Learned estimates of DFT results (not calculations)

| crystal | symmetry | case | functional | remark | result |
|---|---|---|---|---|---|
| ScRu on Si(110) | - | - | ML-r2SCAN | - | specific interface energy γi -0.78 J m⁻² |
| Ag2SnBr4 | I4/mmm | - | ML-r2SCAN+rVV10 | - | hole effective mass mh* 0.40 m_0 |
| AlLiSiTe₂Se₂ | No. 5 | - | ML-r2SCAN+rVV10 | - | bulk modulus B 28.5 GPa |
| Zr₄BN₃(101̄1) surface | No. 194 | - | ML-r2SCAN | - | surface energy γ 2.15 J m⁻² |
| GaMg₃YBaO₇(101̄0) surface | No. 186 | from the bulk band edges | ML-HSE06 | - | ionization potential (IP) 6.06 eV |
| GaAs₁₋ₓSbₓ (x = 0.4375)/Al₀.₃₁₂₅Ga₀.₆₈₇₅As₀.₉₃₇₅Sb₀.₀₆₂₅ heterostructure on AlAs₀.₄₃₇₅Sb₀.₅₆₂₅(001) | - | - | ML-HSE06 with spin–orbit coupling | this method failed a lab check | conduction band offset ΔEc (positive if lower in GaAs₀.₅₆₂₅Sb₀.₄₃₇₅) 0.06 eV |
| AlLi₂B₂ | No. 65 | - | ML-r2SCAN | - | bulk modulus B 75 GPa |
| RhNiGa₃Y₂La | No. 3 | - | ML-r2SCAN | - | plasma frequency ωp 2.75 eV |